Machine-learning estimates for known or invented materials

Calculations on rhombohedral WSe9O30 [R-3] with ML-r2SCAN yield an estimated band gap of 2.5 eV.
Calculations on ThCl4(101) (I4_1/amd) with a ScAl3(110) (Pm-3m) overlayer with ML-r2SCAN+rVV10 with HSE06 band edges (remark: this method failed a lab check) yield an electron barrier of 0.7 eV.
With ML-r2SCAN, we obtain for a (101)-oriented surface of tetragonal NaGa2Si2 [I4/mmm] a work function of 3.3 eV.
With ML-r2SCAN, quasi-harmonic to first order, we obtain for monoclinic BaZnAl2S5 [P2_1] a mean linear thermal expansion at 300 K by r2SCAN of 13 10⁻⁶/K.
With ML-r2SCAN with HSE06 band edges, we obtain for S vacancy in Ac2SnS5 [Pbam] (in the growth that favours it most) (remark: further charges may be stable) a formation energy with Fermi level in mid gap of -0.1 eV.
With ML-r2SCAN, we obtain for a (0001)-oriented surface of trigonal ReZnFeB6 [P-3m1] a surface energy of 1.4 J/m².
With ML-HSE06, we obtain for a-GaSiTeSe (atomic ratio Ga:Si:Te:Se = 25:31:15:29) (remark: a learned potential made the glass) an estimated gap without tail states of 2.0 eV.
With ML-HSE06 on a learned potential's paths, we obtain for Ag migration by the interstitial mechanism in Ag2CdGeS4 [Pmn21] (charge: 1, path: the easiest) a migration barrier of 0.2 eV.